Approximate values: calculated results with some random noise added.

In approximate HSE06, the binding energy Eb for neutral defects (positive if bound) associated with a nitrogen vacancy adjacent to a silicon-on-nitrogen antisite (V_{N}–Si_{N}) in beta-Si₃N₄ is about 2.9 eV.
Within approximate r2SCAN+rVV10 with HSE06 band edges, the conduction band lineup (LaOBr measured from Mo₀.₇₅W₀.₂₅Te₂) for LaOBr on Mo0.75W0.25Te2 comes to about 1.21 eV.
The approximate HSE06 with spin–orbit coupling value of the energy of segregation from the bulk for the gallium interstitial at site 1, 4-fold coordinated by Ge, in an amorphous Ti₀.₅₀Ge₀.₅₀ contact layer on germanium (sample 4) is -0.02 eV.
In approximate HSE06 with spin–orbit coupling, the valence band lineup (Al₀.₅Ga₀.₅As measured from AlAs) associated with Al0.5Ga0.5As/AlAs on In0.0625Al0.9375P(001) is about 0.29 eV.
This section concerns Mg substituting for Ga or In at the In₀.₂₅Ga₀.₇₅N/GaN(0001) interface (2.85×10¹⁴ per cm²), whose energy at the Ga site in bulk GaN relative to the main interface site in approximate HSE06 is 0.1 eV.
In approximate HSE06, the Em along [0 1 0] associated with migration of the lanthanum interstitial in θ-Al₂O₃ (3+ charge state) is 1.79 eV.
Method: approximate HSE06; property: Ec − ε(0/1-); structure: O on S's site next to Re on W's site in 2H-WS2 (P63/mmc) (remark: at or just beyond a band edge in HSE06); value: about -0.15 eV.
Approximate HSE06 (VASP, unrelaxed, k points: 2) | sample 9 of the junction between Si₀.₅Ge₀.₅ and amorphous Ti₀.₅₀(Si,Ge)0.50 with Al in place of Ge (atomic layer 1, site 4, first coordination shell: 3 Ti, 2 Ge, 1 Si) | electron Schottky barrier shift ΔφBn | about 0.21 eV
Density functional theory with approximate dielectric-dependent hybrid with spin–orbit coupling puts the valence band lineup (β-In₀.₂₅Ga₁.₇₅O₃ measured from β-Al₁.₂₅Ga₀.₇₅O₃) for β-In0.25Ga1.75O3/β-Al1.25Ga0.75O3 on β-Ga2O3(010) (remark: this method failed a lab check: barrier for holes) at about -0.03 eV.
Based on approximate r2SCAN, the peak energy of the highest guest-atom jump for diffusion of the Sn_{Mo}-V_{Mo} complex in bcc Mo is estimated at about 0.34 eV.
Approximate PBE0 puts the ε(1+/0) − Ev for an oxygen vacancy (V_{O}) in monoclinic HfO₂ at about 4.06 eV.
